Estimated by a model fitted to DFT

crystal, method, remark, W_sep [J/m^2]
Si(100) [Fd-3m] deposited on CuInTe₂(001) [I-42d], ML-predicted r2SCAN+rVV10, -, 1.4
Fm-3m Au(111) on Pm-3n Nb3Te(110), ML-predicted r2SCAN+rVV10, -, 4.2
FeAl₃Si₂(001) [Pbcn] deposited on TiRu(110) [Pm-3m], ML-predicted r2SCAN+rVV10, -, 3.9
YGa₂(11-20) [P6/mmm] deposited on ThCl₄(100) [I4₁/amd], ML-predicted r2SCAN+rVV10, this method failed a lab check: work of separation, 0.4
Pa-3 PdAs2(110) on I-42d CdSnAs2(110), ML-predicted r2SCAN+rVV10, this method failed a lab check: work of separation, 1.2
Ta₂C(10-10) [P-3m1] deposited on Pt₂B(10-10) [P6₃/mmc], ML-predicted r2SCAN+rVV10, -, 5.5
P-3m1 Sc2C(0001) on P63/mmc BN(0001), ML-predicted r2SCAN+rVV10, this method failed a lab check: work of separation, 0.7
Si₃N₄(10-10) [P31c] deposited on CaHCl(001) [P4/nmm], ML-predicted r2SCAN+rVV10, -, 0.5